Surrogate-model predictions

RbLuO₂ (101̄4) [R3̄m] on ScAlN₂ (010) [Pmc2₁] [wurtzite (10-10)] by ML-predicted r2SCAN+rVV10 => work of separation 1.3 J/m²
MoC (101̄0) [P6̄m2] on MoSi₂ (101) [I4/mmm] by ML-predicted r2SCAN+rVV10 => work of separation 3.96 J/m²